Machine-learning estimates, not calculations

| compound | symmetry | case | theory | remark | result |
|---|---|---|---|---|---|
| theta-Al2O3 | No. 12 | Y_Al–F_i complex | ML-predicted HSE06 | shallow levels aren't counted | acceptor ionization energy (-/0) 1.46 eV |
| 4H-SiC | P63mc | F on C's site next to F on C's site | ML-HSE06 | shallow levels aren't counted | acceptor ionization energy (-/0) 3.11 eV |
| monoclinic HfO2 | - | Al_Hf–Mn_i complex | ML-HSE06 | - | pairing energy (Al_Hf^{-} + Mn_i^{4+} → (Al_Hf-Mn_i)^{3+}, energy cost of separating the pair) 2.39 eV |
| zinc-blende InP | F-43m | vacancy of P next to interstitial Cl | surrogate HSE06 | - | pairing energy (Vac_P^{+} + Cl_i^{+} → (Vac_P-Cl_i)^{2+}, energy cost of separating the pair) 1.21 eV |
| zincblende GaAs | - | C_Ga–Ga_As complex | ML-predicted HSE06 | - | pairing energy (C_Ga^{+} + Ga_As^{-} → (C_Ga-Ga_As)^{0}, energy cost of separating the pair) 1.42 eV |
| wurtzite AlN | P63mc | O on N's site next to Zr on Al's site | ML-predicted HSE06 | - | pairing energy (O_N^{+} + Zr_Al^{0} → (O_N-Zr_Al)^{+}, energy cost of separating the pair) 0.37 eV |
| β-Ga2O3 | - | Mo_Ga–Ti_Ga complex | ML-estimated HSE06 | - | pairing energy (Mo_Ga^{3+} + Ti_Ga^{+} → (Mo_Ga-Ti_Ga)^{4+}, energy cost of separating the pair) -1 eV |
| beta-Si3N4 | - | Sn_Si–Na_i complex | ML-HSE06 | shallow levels aren't counted | (-/+) transition level above the valence band 3.42 eV |